Approximate values from a learned model for possibly hypothetical materials.

| crystal | space group | case | functional | remark | result |
|---|---|---|---|---|---|
| BGaAs2 | P-4m2 | (001) facet | an ML model of the study of adsorption in HSE06+D4 (starting from r2SCAN+rVV10's structures) | - | S adsorption energy (HSE06+D4) -0.6 eV |
| non-crystalline Ca-La-Fe (41 at.% La and 14 at.% Fe, balance Ca) | - | - | ML-r2SCAN meta-GGA | a learned potential made the glass | E_form 0.1 eV per atom |
| NiTe2–1L-PbI2 interface | - | - | ML-r2SCAN+rVV10 | - | W_ad (unrelaxed) 0.2 J m⁻² |
| Ra2BaS3 | P-3m1 | - | ML-HSE06 hybrid DFT | - | estimated bandgap energy 3.2 eV |
| CuZn on Si (110) | - | - | ML-r2SCAN with HSE06 band edges | this method failed a lab check | Schottky barrier Φ_n 0.6 eV |
| monoclinic CaAl4O7 (11-1) with a monoclinic CoGe (001) overlayer | - | - | ML-r2SCAN+rVV10 | this method failed a lab check | work of separation 1.6 J m⁻² |
| AgRhS2 | P2_1/m | (11-2) facet, from the bulk band edges | ML-HSE06 hybrid DFT | - | ionization potential 6.1 eV |
| Sc4TiC4 | C2/m | - | ML-r2SCAN meta-GGA | - | intraband plasma frequency 1.9 eV |